ML-r²SCAN+rVV10 predicts that zinc (0001) on an olivine-structured beryllium aluminate (101) substrate (remark: this method failed a lab check) has a work of separation of 0.75 J/m².

ML-r²SCAN+rVV10 gives silver (001) on a delafossite-structured copper aluminum oxide (011̄2) substrate (remark: this method failed a lab check) a work of separation of 0.91 J/m².

ML-r²SCAN+rVV10 predicts that iridium (111) on a B-terminated CuAl2-structured ditantalum boride (001) substrate (remark: this method failed a lab check) has a work of separation of 5.40 J/m².

ML-r²SCAN+rVV10 predicts that platinum (001) on a scheelite-structured hafnium germanate (001) substrate (remark: this method failed a lab check) has a work of separation of 1.11 J/m².

ML-r²SCAN+rVV10 predicts that lithium (110) on a B-terminated aluminium diboride-structured magnesium diboride (0001) substrate (remark: this method failed a lab check) has a work of separation of 3.87 J/m².

ML-r²SCAN+rVV10 gives Sb(0001) on WO3(−101) (monoclinic tungsten trioxide structure) (remark: this method failed a lab check) a work of separation of 0.35 J/m².

ML-r²SCAN+rVV10 gives Pd(111) on Si-ended Ti3SiC2(0001) (312 MAX structure) (remark: this method failed a lab check) a work of separation of 4.52 J/m².

ML-r²SCAN+rVV10 gives Bi(0001) on IrO2(101) (rutile structure) (remark: this method failed a lab check) a work of separation of 1.15 J/m².

ML-r²SCAN+rVV10 gives zirconium (0001) on a rock salt-structured zirconium nitride (110) substrate (remark: this method failed a lab check) a work of separation of 3.96 J/m².

ML-r²SCAN+rVV10 predicts that Ni(111) on SnO2(101) (rutile structure) (remark: this method failed a lab check) has a work of separation of 2.22 J/m².

ML-r²SCAN+rVV10 predicts that gold (001) on a scheelite-structured calcium molybdate (112) substrate (remark: this method failed a lab check) has a work of separation of 0.53 J/m².

ML-r²SCAN+rVV10 gives lead (111) on a molybdenum disilicide-structured molybdenum disilicide (001) substrate (remark: this method failed a lab check) a work of separation of 1.41 J/m².

ML-r²SCAN+rVV10 gives sodium (110) on a wurtzite-structured beryllium oxide (101̄0) substrate (remark: this method failed a lab check) a work of separation of 0.33 J/m².

ML-r²SCAN+rVV10 predicts that lead (001) on a titanium dioxide (110) (brookite type) substrate (remark: this method failed a lab check) has a work of separation of 0.50 J/m².

ML-r²SCAN+rVV10 gives Zn(0001) on Ni2Si(100) (Co2Si structure) (remark: this method failed a lab check) a work of separation of 2.35 J/m².

ML-r²SCAN+rVV10 gives CuZn (110) on a Ti-terminated Mn5Si3-structured pentatitanium trisilicide (0001) substrate (remark: this method failed a lab check) a work of separation of 3.03 J/m².

ML-r²SCAN+rVV10 predicts that copper (111) on a Zr-terminated orthorhombic perovskite-structured strontium zirconate (101) substrate (remark: this method failed a lab check) has a work of separation of 1.18 J/m².

ML-r²SCAN+rVV10 predicts that Pt(111) on SiO2(111) (α-cristobalite structure) (remark: this method failed a lab check) has a work of separation of 0.68 J/m².

ML-r²SCAN+rVV10 gives aluminum (001) on a WC-terminated ζ-Fe2N-structured ditungsten carbide (110) substrate (remark: this method failed a lab check) a work of separation of 3.62 J/m².

ML-r²SCAN+rVV10 gives ruthenium (0001) on a Re-terminated rhenium diboride-structured rhenium diboride (0001) substrate (remark: this method failed a lab check) a work of separation of 5.75 J/m².

ML-r²SCAN+rVV10 gives Ir(001) on NbN(110) (rock salt structure) (remark: this method failed a lab check) a work of separation of 4.62 J/m².

ML-r²SCAN+rVV10 predicts that AgMg (110) on a shcherbinaite-structured vanadium pentoxide (001) substrate (remark: this method failed a lab check) has a work of separation of 2.15 J/m².

ML-r²SCAN+rVV10 gives CuAu (101) on a β-NaFeO2-structured lithium gallate (010) substrate (remark: this method failed a lab check) a work of separation of 1.11 J/m².

ML-r²SCAN+rVV10 predicts that cobalt (0001) on a Ti-terminated 211 MAX-structured Ti₂AlC (0001) substrate (remark: this method failed a lab check) has a work of separation of 5.10 J/m².